Estimated by a model fitted to DFT

[ML-predicted r2SCAN+rVV10] cubic TiTc (110)/hexagonal NbN (10-12) interface: work of separation = 4.37 J/m2
[ML-predicted r2SCAN+rVV10] film of Sc (0001) on SrO (001) (remark: this method failed a lab check: a work of adhesion's change between two substrates): work of separation = 1.23 J/m2
[ML-predicted r2SCAN+rVV10] Pm-3m HoTl(111) on Fm-3m LiBr(100) (remark: this method failed a lab check: work of separation): work of separation = 0.46 J/m2
[ML-predicted r2SCAN+rVV10] monoclinic GaTe (20-1)/cubic AgBr (110) interface: work of separation = 0.32 J/m2
[ML-predicted r2SCAN+rVV10] Pm-3m NdHg(111) on P-3m1 HfTe2(0001): work of separation = 1.22 J/m2
[ML-predicted r2SCAN+rVV10] tetragonal In (001)/cubic ScPtSb (110) interface (remark: this method failed a lab check: work of separation): work of separation = 1.45 J/m2
[ML-predicted r2SCAN+rVV10] P63/mmc RhTe(10-10) on C2/m Gd3BiO3(100) (remark: this method failed a lab check: work of separation): work of separation = 1.21 J/m2
[ML-predicted r2SCAN+rVV10] I4/mmm Pa(101) on Fm-3m Co2FeAl(111): work of separation = 5.8 J/m2
[ML-predicted r2SCAN+rVV10] hexagonal Er (0001)/cubic TbZn (110) interface: work of separation = 2.37 J/m2
[ML-predicted r2SCAN+rVV10] Im-3m Cr(110) on Fm-3m TbAs(100): work of separation = 2.5 J/m2
[ML-predicted r2SCAN+rVV10] Pnma Pt3Ge2(100) on P-31m CaSb2O6(10-11) (remark: this method failed a lab check: work of separation): work of separation = 1.35 J/m2
[ML-predicted r2SCAN+rVV10] cubic InP (110)/orthorhombic ScAlN2 (110) [wurtzite (10-10)] interface: work of separation = 1.18 J/m2
[ML-predicted r2SCAN+rVV10] Pm-3m YMg(110) on Pm-3m TbHg(111): work of separation = 2.07 J/m2
[ML-predicted r2SCAN+rVV10] cubic HoRh (110)/cubic GaAs (100) interface (remark: this method failed a lab check: work of separation): work of separation = 2.29 J/m2
[ML-predicted r2SCAN+rVV10] Pm-3m RbAu(100) on Fdd2 Au2O3(010): work of separation = 1.86 J/m2
[ML-predicted r2SCAN+rVV10] orthorhombic HfSi (001)/hexagonal NiSb (10-10) interface: work of separation = 1.69 J/m2